A fitted model's guesses for known or invented materials (not simulated directly):

1. PbMnCl₄ (lead manganese chloride) (space group C2/m): ML-r2SCAN+U+rVV10 energy separation to the next valence band of the same spin 0.135 eV
2. CsV₃O₁₉Ca₅ (space group Cm): ML-r2SCAN+U energy separation to the next valence band of the same spin 0.073 eV
3. Cs3Cr2Br9 (space group P63/mmc): ML-r2SCAN+U+rVV10 energy separation to the next valence band of the same spin 0.000 eV
4. Rb₃CrF₆ (rubidium chromium fluoride) (space group P2₁/c): ML-r2SCAN+U energy separation to the next valence band of the same spin 0.000 eV
5. CrHPO₄ (space group R3̄): ML-r2SCAN meta-GGA energy separation to the next valence band of the same spin 0.004 eV
6. MnFe₆Pt₄O₁₉ (manganese iron platinum oxide) (space group P2₁/m): ML-r2SCAN+U energy separation to the next valence band of the same spin 0.027 eV
7. Cs₂MoBr₆O₁₈ (space group R3̄): ML-r2SCAN meta-GGA energy separation to the next valence band of the same spin 0.036 eV
8. C₄H₁₄N₂O₁₀Te₂V₂ (space group P1̄): ML-r2SCAN+U energy separation to the next valence band of the same spin 0.054 eV